Machine-learning estimates for possibly hypothetical materials.

| formula | functional | remark | electron barrier [eV] |
|---|---|---|---|
| β-Ag2MoO4(110) with a trigonal Co2AlSi2(0001) overlayer | ML-r2SCAN+rVV10 with HSE06 band edges | this method failed a lab check | 1.64 |
| Fm-3m Al(110) on R-3m KHoS2(10-14), fit 2 | ML-r2SCAN+rVV10 with HSE06 band edges | this method failed a lab check; 4f levels left out | 0.69 |
| monoclinic XeF3(10-1) with a L10 MnPt(101) overlayer | ML-r2SCAN+rVV10 with HSE06 band edges | this method failed a lab check | 1.89 |
| cubic HfO2(111) with a CsCl-type PrCd(100) overlayer | ML-r2SCAN+rVV10 with HSE06 band edges | this method failed a lab check; 4f levels left out | 0.80 |
| SiO2(100) (I-42d) with a cubic FeNi3(100) overlayer | ML-r2SCAN+rVV10 with HSE06 band edges | this method failed a lab check | 3.29 |
| hexagonal MoTe2(0001) with a fcc Au(110) overlayer | ML-r2SCAN+rVV10 with HSE06 band edges | this method failed a lab check | 0.38 |
| Fm-3m TiN(100) on Fm-3m MgS(100) | ML-r2SCAN+rVV10 with HSE06 band edges | this method failed a lab check | 0.90 |
| rhombohedral Y6WO12(10-11) with a fcc Au(111) overlayer | ML-r2SCAN+rVV10 with HSE06 band edges | this method failed a lab check | 1.42 |
| rhombohedral Bi2Te3(0001) with a hexagonal AlB2(10-11) overlayer | ML-r2SCAN+rVV10 with HSE06 band edges | this method failed a lab check | -0.83 |
| trigonal La2O2Se(01-11) with a tetragonal Ti5Te4(110) overlayer | ML-r2SCAN+rVV10 with HSE06 band edges | this method failed a lab check | 0.96 |
| tetragonal CuBSe2(110) with a trigonal IrGe4(10-11) overlayer | ML-r2SCAN+rVV10 with HSE06 band edges | this method failed a lab check | 1.50 |
| tetragonal TmOI(001) with a L12 Ni3Si(100) overlayer | ML-r2SCAN+rVV10 with HSE06 band edges | this method failed a lab check; 4f levels left out | 1.16 |